Neural-network predictions for materials that may not exist (not first-principles results):

Task: estimate the ML-r2SCAN meta-GGA result for arsenic dissolved at low concentration in cubic iridium [Fm-3m, #225].
Answer: heat of solution from its element 1.61 eV